Calculated results with some random noise added

With approximate HSE, we obtain for a pair made of a Ca-on-Ga substitution and an In-on-Ga substitution (Ca_Ga–In_Ga) in gallium nitride an E_CBM - E(0/−1) of 3.03 eV. Calculations on a pair made of a S-on-O substitution and a W-on-Hf substitution (S_O–W_Hf) in m-hafnia with approximate HSE (remark: some electrons of S_O–W_Hf(-3) may be the host's own; a level of S_O–W_Hf may be missing) yield an E_CBM - E(−1/−3) of 0.19 eV.